Crystal  Space group  Case  Theory  Median free path (heat carriers) [nm]
Na3Sc(BO3)2  P21/c  at 300 K  ML-r2SCAN  2.25
Ba2YCuO6  Fm-3m  at 300 K  ML-r2SCAN+U  33.0
C7H15N3O5  P21  at 300 K  ML-r2SCAN  9.9
KYGeS4  P21  at 300 K  ML-r2SCAN+rVV10  15.2
CaInSn3OsO8  Pmn21  at 300 K  ML-r2SCAN  29.5
Cu2MgGeTe4  P-42m  at 300 K  ML-r2SCAN+rVV10  105
Ba2LuSi4B3O16  Cm  at 300 K  ML-r2SCAN  30.5
magnesium tin silicide (Mg6Sn2Si)  Immm  at 300 K  ML-r2SCAN  45
BaTiTeO6  P312  at 300 K  ML-r2SCAN  23.7
silver mercury palladium fluoride (AgHg2PdF8)  P2/m  at 300 K  ML-r2SCAN  4.7
Na4Co3Ge3O12I  P-43n  at 300 K  ML-r2SCAN  35.3
Ba2Ca2BiPO  I4mm  at 300 K  ML-r2SCAN+rVV10  38
magnesium cadmium zinc sulfide (MgCdZn2S4)  I-4  at 300 K  ML-r2SCAN+rVV10  202
calcium scandium zirconium oxide (CaSc2ZrO6)  P1  at 300 K  ML-r2SCAN  57
CaMg3(ThO3)4  R32  at 300 K  ML-r2SCAN  26.5
sodium zinc oxide (Na2Zn3O4)  C2/c  at 300 K  ML-r2SCAN  17.7
InSb3S6  P21/m  at 300 K  ML-r2SCAN+rVV10  15.1
Cs2GeO3  P-4c2  at 300 K  ML-r2SCAN  5.7
potassium scandium indium sulfide (KSc2InS4)  P2/m  at 300 K  ML-r2SCAN  4.6
lithium samarium oxide (LiSmO2)  R-3m  at 300 K  ML-r2SCAN  12.6
Cu2MgGeSe4  P-42m  at 300 K  ML-r2SCAN  123
PrTeBr  P4/nmm  at 300 K  ML-r2SCAN+rVV10  12.1
BaMgTe2O7  Ama2  at 300 K  ML-r2SCAN  27.4
Zn2SbAs  P212121  at 300 K  ML-r2SCAN  65